Estimated by a model fitted to DFT

According to ML-predicted HSE06, the H-Te pair (H_{i}–Te_{As}) in CuAu-I ordered In0.5Ga0.5As (an ordered alloy) has an association energy (positive = bound) for Te_{As}^{•} + H_{i}^{•} ⇌ (Te_{As}-H_{i})^{••} of -0.37 eV.
According to ML-estimated HSE06, the Te-Te pair (Te_{Ge}–Te_{Ge}) in diamond-cubic germanium has an association energy (positive = bound) for Te_{Ge}^{••} + Te_{Ge}^{••} + 2 e⁻ ⇌ (Te_{Ge}-Te_{Ge})^{••} of -0.13 eV.
At the estimated HSE06 level, the S-In pair (S_{O}–In_{Ge}) in rutile germanium dioxide shows an association energy (positive = bound) for In_{Ge}′ + S_{O}^{••} ⇌ (In_{Ge}-S_{O})^{•} of 1.1 eV.
At the ML-estimated HSE06 level, the vacancy-Fe pair (V_{C}–Fe_{C}) in β-silicon carbide shows an association energy (positive = bound) for Fe_{C}^{×} + V_{C}^{••} ⇌ (Fe_{C}-V_{C})^{••} of 1.38 eV.
According to surrogate HSE06, the Ni-F pair (Ni_{i}–F_{O}) in sinoite (disilicon dinitride oxide) has an association energy (positive = bound) for F_{O}^{•} + Ni_{i}^{•} ⇌ (F_{O}-Ni_{i})^{••} of -0.93 eV.
According to surrogate HSE06, Sc on Ti's site next to Zr on Ti's site in anatase TiO2 (space group I41/amd) has an association energy (positive = bound) for EF = Ev + Eg/2 of -0.06 eV.
At the surrogate HSE06 level, the Sc-Li pair (Sc_{Hf}–Li_{Zr}) in ordered Hf0.5Zr0.5O2 (space group Pc, no. 7) (an ordered alloy) shows an association energy (positive = bound) for Li_{Zr}^{×} + Sc_{Hf}′ ⇌ (Li_{Zr}-Sc_{Hf})′ of 0.58 eV.
At the estimated HSE06 level, the F-Mo pair (F_{i}–Mo_{Ti}) in tetragonal strontium titanate (space group I4/mcm, no. 140) shows an association energy (positive = bound) for Fermi level at the host's own trapped hole's level of -0.12 eV.
At the ML-HSE06 level, the Fe-B pair (Fe_{Ga}–B_{Ga}) in zinc blende gallium antimonide (space group F-43m, no. 216) shows an association energy (positive = bound) for B_{Ga}^{×} + Fe_{Ga}′ ⇌ (B_{Ga}-Fe_{Ga})′ of 0.01 eV.
At the ML-estimated HSE06 level, the N-Zr pair (N_{i}–Zr_{Al}) in corundum (alumina) shows an association energy (positive = bound) for p-type limit, EF = Ev of -0.91 eV.
At the ML-predicted HSE06 level, the Ti-Hf pair (Ti_{Zn}–Hf_{Ga}) in IGZO (space group P2/m, no. 10) (an ordered alloy) shows an association energy (positive = bound) for Hf_{Ga}^{•} + Ti_{Zn}^{••} ⇌ (Hf_{Ga}-Ti_{Zn})^{•••} of -0.44 eV.
At the surrogate HSE06 level, P on Ga's site next to S on As's site in zinc-blende GaAs (space group F-43m) shows an association energy (positive = bound) for neutral pair from neutral constituents of 0.84 eV.
According to ML-predicted HSE06, the Be-vacancy pair (Be_{i}–V_{S}) in 2H-molybdenum disulfide (space group P63/mmc, no. 194) has an association energy (positive = bound) for EF = Ev + Eg/2 of 2.24 eV.
At the ML-predicted HSE06 level, K on Al's site next to Mn on Al's site in wurtzite AlN (space group P63mc) shows an association energy (positive = bound) for K_{Al}′ + Mn_{Al}^{×} ⇌ (K_{Al}-Mn_{Al})′ of 1.11 eV.
At the estimated HSE06 level, the O-B pair (O_{i}–B_{Si}) in low quartz (silica) shows an association energy (positive = bound) for neutral pair from neutral constituents of 1.99 eV.
According to estimated HSE06, Ga on C's site next to S on C's site in C (space group Fd-3m) has an association energy (positive = bound) for Ga_{C}′ + S_{C}^{••} ⇌ (Ga_{C}-S_{C})^{•} of 2.71 eV.